Estimates, from a fitted model

Columns: ML-estimated band-gap energy [eV]; ML-estimated volume per atom [Å³/atom]; ML-estimated Debye temperature [kelvins]
MoSe₁.₉O₀.₁ 1.5 19.82 256
BiP₂N₃SeCl₁₀ 2.6 26.5 153
K2GeTeO6 4.1 13.94 409
In₁.₆Bi₀.₄Se₂S 1.3 25.9 194
In₀.₈Ga₀.₂PO₄ 4.9 12.07 470
antimony pentafluoride 6.4 15.06 234
HfMn₆Al₃Ag₃S₁₄ 2.7 21.6 264
SnH5CI0.88Br2.12N2 2.2 18.48 155
Cs2Ho6CrS13 1.6 24.7 240
AgGeO₄ 2.1 13.98 273
FeV(TeO4)2 2.1 13.17 354
Li₀.₈Na₀.₂Ni₀.₄₅Al₀.₀₅Co₀.₅O₂ 1.0 8.96 552
Fe₀.₇₇Cu₀.₂₃Cr₂S₄ 0.8 17.43 380
hexagonal Mo₀.₉₄W₀.₀₆Te₂ (P6₃/mmc) 1.0 24.8 210
cubic Al₀.₇₇In₀.₂₃As₀.₆P₀.₄ (F4̄3m) 2.2 22.8 369
Zn₄P₃ 1.3 18.50 344
La2.85Bi0.15CI5 0.9 37.4 140
Ti₀.₉₇Ta₀.₀₃Fe₂Si 0.36 11.64 664
Eu₄In₂Te₂S₅ 1.7 27.8 204
Ba₂CrReO₆ 0.28 12.95 421
SbS₂ 1.7 23.6 218
Ba₄Pr₂Ga₄TeSe₁₂ 2.2 29.3 201
BaIn₂SiS₆ 3.1 24.3 245
In₀.₆₇₂TeGa₀.₁₆₈ 0.74 32.6 163